These calculated values have been blurred a little, so none is exact

compound, symmetry, system, method, result
Ga1 P1, -, pair made of Ga-site Cd and Ga-site Si, approximate DFT-HSE06, binding energy (positive if they attract) (Fermi level at the conduction band's bottom) 0.45 eV
polar orthorhombic HfO2, "Pca21, No. 29", pair made of O-site F and Hf-site Zr, approximate DFT-HSE06, transition level below conduction band (+1/0) 0.8 eV